ML estimates for known or invented materials (not calculations).

Calculations on Ti₂TcCo [Fm3̄m] with ML-r2SCAN yield a max. atomic moment of 0.89 μ_B.
Calculations on Ca₃GeO [Pnma] with ML-r2SCAN+rVV10 yield a conduction-band density-of-states effective mass of 0.31 mₑ.